# Values estimated by a neural network for possibly hypothetical materials (not first-principles results)

At the ML-r²SCAN with HSE06's shift level, amorphous zinc-silicon-selenium (13 at.% Zn, 41 at.% Si and 46 at.% Se) (remark: a learned potential made the glass; this method failed a lab check) shows a predicted Tauc gap of 1.84 eV. At the ML-r²SCAN with HSE06's shift level, a-Nb-Na-Hf-O (cation ratio Nb:Na:Hf = 73:15:12) (remark: a learned potential made the glass; this method failed a lab check) shows a predicted Tauc gap of 4.23 eV. At the ML-r²SCAN with HSE06's shift level, a-Hf-Ge-Nb-Si-O (cation ratio Hf:Ge:Nb:Si = 61:19:15:5) (remark: a learned potential made the glass; this method failed a lab check) shows a predicted Tauc gap of 4.56 eV. At the ML-r²SCAN with HSE06's shift level, amorphous Al60Si29Ta11 oxide (remark: a learned potential made the glass; this method failed a lab check) shows a predicted Tauc gap of 5.40 eV.